Estimates, from a fitted model

Table. ML-estimated linear thermal expansion coefficient [10⁻⁶/K].
FeBa2H6 is 15.0
Pt2N2O is 5.6
LaTl6Sb2Pt9Au is 12.8
C14Cr17 is 9.3
AlK2H5 is 23.4
Ga2Te3Ag2Se is 8.1
In2Pt2O7 is 6.1
Hg2Ga2CaGe2O10 is 7.9